# Output of a DFT surrogate for possibly hypothetical materials

* Al1 Bi3 Pt3 Rh9 (Pmmm, no. 47): ML-r2SCAN total magnetic moment per atom 0.001 Bohr magnetons per atom